Within ML-r²SCAN, the (001) surface plane of Nd₂Co₂Al (Immm, no. 71) is found to have a work function Φ of 2.10 eV.